| Compound | Space group | Case | Method | Remark | Result |
|---|---|---|---|---|---|
| Y3Ga5O12 | Ia-3d | Ca on Y's site | an ML model of the study of a defect (r2SCAN, against HSE06's band edges) | further charges may be stable | ΔEf of the defect at midgap under optimal growth conditions for its formation 0.48 eV |
| YNi3/GaN(0001) Schottky contact | - | - | ML-r2SCAN with HSE06 band edges | this method failed a lab check | Schottky barrier Φn 1.20 eV |
| Zr3CuO | Cmcm | - | ML-GGA-PBEsol | - | resistivity ρ at 300 K 87 μΩ-cm |
| BiY3N2 | P63/mmc | - | ML-r²SCAN | - | estimated band gap 0.00 eV |
| LaRhZn11 | C2/m | (2 0 1) slab | ML-r²SCAN | - | vacuum work function 3.91 eV |
| amorphous N54Te46 oxide | - | - | ML-r2SCAN with HSE06's shift | a learned potential made the glass; this method failed a lab check | estimated Tauc gap 3.69 eV |
| AgAlTe2 | I-42d | (1 1 0) slab | ML-RPBE | - | ΔE_ads(CO) at the RPBE level -0.35 eV |
| Ag2MgGeO4 | I-4 | point defect Li_Mg | ML-r2SCAN with HSE06 band edges | further charges may be stable | ε(+1/0) − Ev 0.40 eV |
| InH29C24N4O18 | Cmcm | - | ML-r2SCAN+rVV10 | - | effective hole mass 7.7 m₀ |
| NaH | Fm-3m | - | ML-HSE | - | high-frequency dielectric constant 2.78 |
| ordered Mg0.5Zn0.5Cl2 | P21/c | - | ML-r²SCAN | - | estimated band gap 5.21 eV |
| W(110) deposited on litharge-structured SnO(001) | - | - | ML-r2SCAN+rVV10 with HSE06 band edges | - | Schottky barrier Φn -0.08 eV |
| amorphous 72.5ZrO2–17.6TiO2–3.6Al2O3–6.2HfO2 (mol%) | - | - | ML-r²SCAN | a learned potential made the glass | static dielectric constant 23.2 |
| orthorhombic GeAsSe(001)/cubic La2Hf2O7(110) junction | - | - | ML-r2SCAN+rVV10 | this method failed a lab check | ideal work of separation 0.29 J/m² |
| SrSm2O4 | Pnma | - | ML-r2SCANh | - | ε(0) 22.3 |
| Sr5Ge3/CdS(10-10) Schottky contact | - | - | ML-r²SCAN | - | γ_int -1.75 J/m² |
| C4H3Br4O4Rb | P-1 | - | ML-r2SCAN and r2SCAN+rVV10 | - | ε(0) 4.52 |
| crystalline Ru3Ir/a-ZrO2 gate stack, with 2 O/nm² at the interface | - | - | ML-r²SCAN | a learned potential made the glass; this method failed a lab check | eWF 4.88 eV |
| TaTiAgAtIO8 | P21/c | - | ML-r2SCAN+rVV10 | - | average LTC at 300 K excluding isotope scattering, from r2SCAN Boltzmann transport calculations 1.72 W m-1 K-1 |
| amorphous 49.2BaO–41.5HfO2–9.3Ta2O5 (mol%) | - | - | ML-r2SCAN+rVV10 | a learned potential made the glass | elastic modulus (E) 66 GPa |
| In6MoO12 | R-3 | (10-10) slab, from the bulk band edges | ML-r²SCAN | - | ionization potential (IP) 7.12 eV |
| CsUBr6 | R-3m | - | ML-r2SCAN+U | - | effective hole mass 3.6 m₀ |
| a-As40Si56S4 | - | - | ML-r2SCAN+rVV10 | a learned potential made the glass | elastic modulus (E) 66 GPa |
| ordered Ga0.5Al0.5As | P-4m2 | point defect Si_Ga, growth conditions giving the lowest defect formation energy | ML-r2SCAN with HSE06 band edges | further charges may be stable | formation energy (EF = Eg/2) 0.36 eV |